| crystal | space group | functional | n at 589 nm |
|---|---|---|---|
| TlTeF₅ | C2/c, No. 15 | ML-r²SCAN shifted to the HSE06 gap | 1.7 |
| Tl₃InBr₆ | Fm-3m, No. 225 | ML-r²SCAN shifted to the HSE06 gap | 2.1 |
| NdNP | I2₁2₁2₁, No. 24 | ML-r²SCAN shifted to the HSE06 gap | 3.9 |
| Mn2As2O7 | C2/m | ML-r²SCAN+U shifted to the HSE06 gap | 1.8 |
| C₇H₈SbBr₃S | P2₁/c, No. 14 | ML-r²SCAN shifted to the HSE06 gap with spin–orbit coupling | 2.2 |
| Ba₃SeO₆ | R-3, No. 148 | ML-r²SCAN shifted to the HSE06 gap | 1.9 |
| Ba2HfO2S2 | I4/mmm | ML-r²SCAN shifted to the HSE06 gap | 2.3 |
| Cs₂₁Li₈AgSn₂₈At₂ | Cmcm, No. 63 | ML-r²SCAN shifted to the HSE06 gap | 3.7 |
| La3CrS6 | P21/m | ML-r²SCAN shifted to the HSE06 gap with spin–orbit coupling | 3.1 |
| V₂Cl₃F | C2/m, No. 12 | ML-r²SCAN+U+rVV10 shifted to the HSE06 gap | 1.8 |
| KCaPS₄ | Pnma, No. 62 | ML-r²SCAN+rVV10 shifted to the HSE06 gap | 2.1 |
| RbAgZrSe₃ | P2₁/m, No. 11 | ML-r²SCAN shifted to the HSE06 gap | 3.1 |
| trirutile NiSb₂O₆ | - | ML-r²SCAN+U shifted to the HSE06 gap | 2.0 |
| Gd₃(SeO₃)₄F | P6₃mc, No. 186 | ML-r²SCAN shifted to the HSE06 gap | 1.8 |
| K2ZnCd2O4 | C2/m | ML-r²SCAN shifted to the HSE06 gap | 2.0 |
| Co₃Pd₃Mn₂O₁₆ | P1, No. 1 | ML-r²SCAN+U shifted to the HSE06 gap | 3.3 |
| C5H5BBrNO2 | P21/c | ML-r²SCAN+rVV10 shifted to the HSE06 gap | 1.8 |
| Mg₂AgAs | Cmcm, No. 63 | ML-r²SCAN shifted to the HSE06 gap | 3.7 |
| SrGeSe₃ | C2/m, No. 12 | ML-r²SCAN+rVV10 shifted to the HSE06 gap | 2.8 |
| C₃H₁₂Ga₂N₂Te₇ | P2₁, No. 4 | ML-r²SCAN+rVV10 shifted to the HSE06 gap | 3.2 |
| CrGeVO6 | P63mc | ML-r²SCAN+U shifted to the HSE06 gap | 2.9 |
| Al₃Zn₂Bi₃MoO₁₄ | P2₁/m, No. 11 | ML-r²SCAN shifted to the HSE06 gap | 2.2 |
| Cs₆CaCl₈ | R-3, No. 148 | ML-r²SCAN+rVV10 shifted to the HSE06 gap | 1.6 |
| ordered HTa₀.₅Nb₀.₅O₃ | R3, No. 146 | ML-r²SCAN shifted to the HSE06 gap | 2.1 |
| TlIn₃Ag₄Cl₁₆ | I4mm, No. 107 | ML-r²SCAN+rVV10 shifted to the HSE06 gap | 2.0 |
| Ba₉Ta₄Nb₂O₂₄ | C2/c, No. 15 | ML-r²SCAN shifted to the HSE06 gap | 2.1 |
| Na₂TlLaCl₆ | R3, No. 146 | ML-r²SCAN+rVV10 shifted to the HSE06 gap | 1.7 |
| ordered Cs₁.₅Na₀.₅AgP | Pm, No. 6 | ML-r²SCAN+rVV10 shifted to the HSE06 gap | 3.3 |
| SrMgOsO₆ | Pmmm, No. 47 | ML-r²SCAN+U shifted to the HSE06 gap | 2.7 |
| Cs₂Rb₂UB₈O₁₆ | Cm, No. 8 | ML-r²SCAN shifted to the HSE06 gap with spin–orbit coupling | 1.6 |
| BeAl₂Te₄ | I-4, No. 82 | ML-r²SCAN shifted to the HSE06 gap with spin–orbit coupling | 3.0 |
| NaSbF4 | I41md | ML-r²SCAN shifted to the HSE06 gap | 1.6 |